- orthorhombic Eu₂IrO₄ (Pbam): ML-DFT-r2SCAN ρλ 42 ×10⁻¹⁶ Ω m²
- Al0.5Ga0.5As/In0.375Al0.625P on GaAs(110): ML-HSE06 + spin-orbit coupling predicted band gap of the second layer 2.2 eV
- orthorhombic ClErSe (Pmmn): ML-r2SCAN+rVV10 glass limit of κ_lat 0.41 W/(m K)
- HfPdFe4 (F-43m): ML-DFT-r2SCAN spin-orbit-corrected cohesive energy E_coh 5.0 eV/atom